Predictions of a model fitted to DFT for known or invented materials (not calculations).

Crystal; Space group; Functional; Q_LSP (−ε′/ε″) at 633 nm
InNb3Sn; No. 11; ML-DFT (r2SCAN); 0.0